Estimates for ideal, clean interfaces

Q: What does surrogate r²SCAN+rVV10 give for P63/mmc Be(0001) on Pmn21 Ag3PS4(010) (remark: this method failed a lab check: work of separation)?
A: The work of separation is 0.88 J/m².

Task: estimate the surrogate r²SCAN+rVV10 result for F-43m InP(100) on R-3m RbHoO2(0001).
Answer: work of separation 0.42 J/m²

Task: estimate the surrogate r²SCAN+rVV10 result for a niobium(110)/Al-terminated aluminum diboride (0001) stack (remark: this method has passed no lab check, and failed one on pairs that react).
Answer: work of separation 4.14 J/m²

Task: estimate the surrogate r²SCAN+rVV10 result for tetragonal tin monoxide (001)/tetragonal MgAs4(101).
Answer: work of separation 0.35 J/m²

Q: What does surrogate r²SCAN+rVV10 give for cubic copper(111)/hexagonal Zr2InN(0001)?
A: The work of separation is 3.96 J/m².

Task: estimate the surrogate r²SCAN+rVV10 result for cubic BaMoO3(100)/cubic vanadium(100).
Answer: work of separation 3.95 J/m²

Task: estimate the surrogate r²SCAN+rVV10 result for orthorhombic nickel monoboride (010)/cubic manganese(II) oxide (100) (remark: this method failed a lab check: work of separation).
Answer: work of separation 1.29 J/m²

Task: estimate the surrogate r²SCAN+rVV10 result for orthorhombic zirconium disilicide (010)/tetragonal molybdenum dioxide (100).
Answer: work of separation 2.42 J/m²

Q: What does surrogate r²SCAN+rVV10 give for R-3m RbYS2(0001) on Fm-3m Na2O(111)?
A: The work of separation is 0.27 J/m².

Q: What does surrogate r²SCAN+rVV10 give for orthorhombic scandium digermanide (010)/tetragonal CuMnAs(100)?
A: The work of separation is 2.21 J/m².

Q: What does surrogate r²SCAN+rVV10 give for monoclinic titanium trisulfide (001)/hafnium oxide (001) [Pbca]?
A: The work of separation is 0.31 J/m².

Task: estimate the surrogate r²SCAN+rVV10 result for Cmcm CaTi2O4(001) on P63/mmc BN(0001) (remark: this method failed a lab check: work of separation).
Answer: work of separation 0.75 J/m²

Q: What does surrogate r²SCAN+rVV10 give for orthorhombic yttrium monosilicide (001)/orthorhombic platinum silicide (101)?
A: The work of separation is 2.37 J/m².

Q: What does surrogate r²SCAN+rVV10 give for R-3m Bi3Se4(0001) on Pa-3 RuTe2(111) (remark: this method failed a lab check: work of separation)?
A: The work of separation is 0.97 J/m².

Q: What does surrogate r²SCAN+rVV10 give for cubic niobium nitride (100)/rhombohedral aluminum fluoride (01-12) (remark: this method failed a lab check: work of separation)?
A: The work of separation is 0.67 J/m².

Q: What does surrogate r²SCAN+rVV10 give for P63/mcm Zr5Al3C(0001) on R-3m KHoS2(0001) (remark: this method failed a lab check: work of separation)?
A: The work of separation is 1.17 J/m².

Task: estimate the surrogate r²SCAN+rVV10 result for hexagonal molybdenum phosphide (10-11)/rhombohedral calcium carbonate (0001) (remark: this method failed a lab check: work of separation).
Answer: work of separation 0.86 J/m²

Task: estimate the surrogate r²SCAN+rVV10 result for Fm-3m Ag(111) on Pnna BiNbO4(010) (remark: this method failed a lab check: work of separation).
Answer: work of separation 0.5 J/m²

Q: What does surrogate r²SCAN+rVV10 give for F-43m TiNiSn(110) on R-3m NaHoS2(10-14)?
A: The work of separation is 1.14 J/m².

Task: estimate the surrogate r²SCAN+rVV10 result for a vanadium(110)/N-terminated tungsten carbide-type tantalum nitride (10−12) stack (remark: this method has passed no lab check, and failed one on pairs that react).
Answer: work of separation 4.43 J/m²

Task: estimate the surrogate r²SCAN+rVV10 result for hexagonal Ru7B3(10-10)/hexagonal BaAgP(0001) (remark: this method failed a lab check: work of separation).
Answer: work of separation 2.13 J/m²

Q: What does surrogate r²SCAN+rVV10 give for Im-3m Ta(100) on C2/m SrBi2O4(100) (remark: this method failed a lab check: work of separation)?
A: The work of separation is 2.07 J/m².

Q: What does surrogate r²SCAN+rVV10 give for P-1 HfZrO4(001) [baddeleyite (001)] on I41/a CaMoO4(001)?
A: The work of separation is 2.27 J/m².

Task: estimate the surrogate r²SCAN+rVV10 result for P63mc InN(11-20) on R3m GeTe(11-20).
Answer: work of separation 0.99 J/m²

Q: What does surrogate r²SCAN+rVV10 give for rhombohedral Ca2PI(10-14)/tetragonal bismuth oxyiodide (001)?
A: The work of separation is 0.29 J/m².

Task: estimate the surrogate r²SCAN+rVV10 result for cubic tantalum nitride (100)/tetragonal praseodymium oxyiodide (001) (remark: this method failed a lab check: work of separation).
Answer: work of separation 0.37 J/m²

Q: What does surrogate r²SCAN+rVV10 give for a ruthenium(0001)/titanium nitride (001) stack (remark: this method has passed no lab check, and failed one on pairs that react)?
A: The work of separation is 2.77 J/m².

Task: estimate the surrogate r²SCAN+rVV10 result for an iridium(111)/V-terminated vanadium aluminum carbide (0001) stack (remark: this method has passed no lab check, and failed one on pairs that react).
Answer: work of separation 6.29 J/m²

Task: estimate the surrogate r²SCAN+rVV10 result for trigonal hafnium disulfide (0001)/orthorhombic Cu2MgSiS4(010).
Answer: work of separation 0.31 J/m²

Task: estimate the surrogate r²SCAN+rVV10 result for cubic Sr3SnO(110)/cubic aluminum(110).
Answer: work of separation 1.17 J/m²

Task: estimate the surrogate r²SCAN+rVV10 result for Fm-3m ScSe(100) on I4/mmm La2BiO2(101).
Answer: work of separation 1.19 J/m²

Task: estimate the surrogate r²SCAN+rVV10 result for Pnma Cr3C2(001) on Pnma Co2Si(100).
Answer: work of separation 5.07 J/m²